Approximate values: calculated results with some random noise added.

The metastable E(−/2−) - E_VBM obtained with approximate HSE06 for a nearest-neighbor Hf(Al)–V(Al) pair in rhombohedral LaAlO₃ is 1.1 eV.
Going by approximate HSE06, the segregation energy E_seg from the In₀.₅Al₀.₅As interior for Mg in place of Al or In at the interface of In0.5Al0.5As on InP(001) (1.43×10¹⁴ per cm²) should be about 0.1 eV.
Within the approximate HSE06 + SOC approximation, the valence band offset of In₀.₂₅Ga₀.₇₅P with respect to Al₀.₀₆₂₅Ga₀.₉₃₇₅As for the interface of InₓGa₁₋ₓP (x = 0.25) with AlₓGa₁₋ₓAs (x = 0.0625), (001) orientation, at the in-plane lattice constant of GaAs takes the value -0.3 eV.
For Al on Mg's site next to Ga on Mg's site in MgO (Fm-3m), the lowest energy found at a separation of 4.21 Å relative to the nearest-neighbor pair (charge state +2) expected from approximate r2SCAN is -0.1 eV.
Note on a nearest-neighbor Si(Ga)–V(In) pair in CuAu-I ordered In₀.₅Ga₀.₅As (an ordered alloy) (remark: Si_Ga–v_In(-1) can rearrange into a lower defect; Si_Ga–v_In(-2) can rearrange into a lower defect; Si_Ga–v_In can rearrange into a lower defect): E(−/2−) - E_VBM with approximate r2SCAN is about 0.24 eV.
The approximate r2SCAN number for the ideal work of separation with unrelaxed surfaces of crystalline Pt on an amorphous ZrO₂ substrate, interfacial oxygen 4.5 nm⁻² (remark: a learned potential made the glass) is about 2.58 J/m^2.
The approximate HSE06 functional places the E(+/0) - E_VBM for a nearest-neighbor C(Al)–Ca(Al) pair in alpha-Al₂O₃ at about 1.09 eV.
The predicted ideal work of separation with unrelaxed surfaces for largely disordered HfV on amorphous ZrO2 with 7 O/nm² between them (remark: a learned potential made the glass), using approximate r2SCAN, is about 3.22 J/m^2.
The conduction band offset of Cu₂ZnSnS₄ with respect to NaMgF₃ for Cu₂ZnSnS₄ (100) (I4̄) on top of NaMgF₃ (010) (Pnma), according to approximate r2SCAN+rVV10 with HSE06 band edges, is -3.64 eV.
Modelling a nearest-neighbor Ga(Al)–Hᵢ pair in wurtzite AlN with approximate r2SCAN, one finds that the E(+/−) - E_VBM is about 2.46 eV.
Note on the Rh (111) (Fm3̄m)/CaGa₄O₇ (100) (C2/c) contact (remark: this method failed a lab check: a barrier's change between two metals on one substrate): p-type Schottky barrier with approximate r2SCAN+rVV10 with HSE06 band edges is 1.96 eV.
Going by approximate HSE06, the metastable E_CBM - E(2−/3−) for a nearest-neighbor Ba(Hf)–Cuᵢ pair in baddeleyite-type HfO₂ should be about 0.50 eV.
